Learned estimates of DFT results (not calculations).

[ML-DFT-HSE06] HoYGaAlO6 in P-1 (remark: 4f levels left out): predicted min. direct gap = 6.7 eV